Neural-network predictions for real and hypothetical materials:

compound  space group  system  theory  remark  result
CoHfTa  Imma  -  ML-r²SCAN  -  shear modulus 68 GPa
Ga₂InTi (211) surface  P4/mmm  -  ML-r²SCAN  -  surface energy 0.70 J/m2
a-Co₅₅Y₄₅  -  -  ML-r²SCAN  a learned potential made the glass  density 5.99 g/cm³
RbGe3As3  Pnma  C on As's site  ML-HSE  further charges may be stable  transition level above valence band (0/-1) 0.13 eV
Al₂Sc₃Zn₃ (130) surface  Cmcm  -  ML-r²SCAN  -  work function 3.87 eV
Ba₃CdTe₄  P4̄m2  Te-site H  ML-r2SCAN+rVV10 with HSE06 band edges  further charges may be stable  transition level above valence band (0/-1) 1.43 eV
melt-quenched amorphous Al₀.₅₈Si₀.₃₄Sr₀.₀₈O₁.₁₂₆N₀.₃₃₆  -  -  ML-r²SCAN  a learned potential made the glass  formation energy -2.60 eV/atom
Ni3CuGa2  P4/mmm  -  ML-r²SCAN  -  shear modulus 54 GPa
Pt(111) bonded to HfGeO₄(112)  -  -  ML-r2SCAN+rVV10 with HSE06 band edges  -  electron barrier 3.37 eV
melt-quenched amorphous 88.9SiO₂·11.1Nb₂O₅  -  -  ML-r²SCAN  a learned potential made the glass  static dielectric constant 5.26
F₅InZr (100) surface  Cmce  from the bulk band edges  ML-r2SCAN+U  -  ionization energy 5.83 eV
NiV₃Zn₅  Cmcm  -  ML-r²SCAN  -  phonon-limited resistivity at 300 K 55 μΩ cm
In₅Mg₂Sc₅Sn₂  P3̄m1  -  ML-r²SCAN  -  predicted band gap 0.00 eV
Au₂O₄Sr  I4₁/a  O-site N  ML-r2SCAN with HSE06 band edges  further charges may be stable  transition level above valence band (+1/0) 0.44 eV
Pd2Si on c-BN(001)  -  -  ML-r2SCAN with HSE06 band edges  this method failed a lab check  electron barrier 3.27 eV
N₄Sr₃W  Pmn2₁  -  ML-r²SCAN  -  static permittivity 10.2
LiNa₃O₈Rh₄  R3m  -  ML-r²SCAN  -  electronic permittivity by r2SCAN 6.22
Ba₁₂Mg₃O₂₀Sr₄Zn  P1̄  -  ML-r²SCAN  -  mean lattice thermal conductivity with one isotope of each element at 300 K by the Boltzmann equation in r2SCAN 1.28 W/(m K)
P2₁3 CoSi(100)/P3̄m1 HfS₂(0001) Schottky contact  -  -  ML-r2SCAN+rVV10 with HSE06 band edges  this method failed a lab check  electron barrier 0.27 eV
interface of InGaAs (50% In) with AlSb grown on InP(001)  -  -  ML-HSE06 + spin-orbit coupling  this method failed a lab check  electron barrier from the first layer into the second 0.84 eV
Zn0.8125Cd0.125Mg0.0625S0.3125Te0.6875/Al0.4375Ga0.5625As0.3125Sb0.6875 on In0.215Ga0.785As(001)  -  -  ML-HSE06 + spin-orbit coupling  this method failed a lab check  hole barrier from the first layer into the second -0.74 eV
Nb₂S₉ (111) surface  P1̄  from the bulk band edges  ML-HSE  -  ionization energy 5.40 eV
CsCaI3  Cmcm  -  ML-r2SCAN+rVV10  -  mean electron mass 0.76 m_e
MoO₁₀Pt₂Se₂  P2₁/c  -  ML-r²SCAN  -  static permittivity 9.7
BaSnO3/SrZrO3 on PbHfO3(001)  -  -  an ML model of a dielectric-dependent hybrid + spin-orbit coupling  this method failed a lab check  hole barrier from the first layer into the second -0.03 eV
CrIr₄Y₂  Amm2  -  ML-r²SCAN  -  plasma frequency 2.54 eV
Cr(110) bonded to Ti-terminated PbTiO₃(100)  -  -  ML-r2SCAN+rVV10  this method failed a lab check  work of separation 2.07 J/m²
GePd₄Sc₂Si  P4/mmm  -  ML-r²SCAN  -  shear modulus 31.8 GPa
LiBiGe3Te5  R3m  (12-32) surface  ML-r2SCAN+rVV10  -  surface energy 0.42 J/m2
Ir(100)/single-layer ZrS₃ junction  -  -  ML-r2SCAN+rVV10  -  unrelaxed work of separation 3.20 J/m²
barium digermanate (BaGe₂O₅)  Cmce  H interstitial, growth conditions giving the lowest defect formation energy  ML-r2SCAN with HSE06 band edges  further charges may be stable  formation energy with Fermi level in mid gap -0.06 eV
Cmcm Zr₃AlN(010) on P6₃/mmc WS₂(0001), fit 2  -  -  ML-r2SCAN+rVV10  this method failed a lab check  work of separation 1.86 J/m²